Estimates, from a fitted model

Columns: ML-estimated modulus of compression [GPa]; ML-estimated coefficient of thermal conductivity [W m⁻¹ K⁻¹]; ML-estimated Debye temperature [K]; ML-estimated mean atomic volume [Å³ per atom]; ML-estimated highest phonon frequency [wavenumbers]
Mo3Sb3.8Te3.2 90 3.44 276 23.2 270
Ta8N7 330 46.2 485 11.09 632
antimony phosphide (SbP) 42 9.2 253 23.9 307
ZnBi2S4 37 0.90 202 24.5 327
Li3HoSIBr3 23 0.81 198 25.6 376
CuTiTe2 45 1.83 207 23.0 263
Hg3MoS2O4 40 0.94 169 18.76 817
BiSbSSe2 40 0.67 185 26.5 252
Cr23N6 220 9.2 562 10.77 647
BiS3 [P-1] 28 1.51 195 23.9 458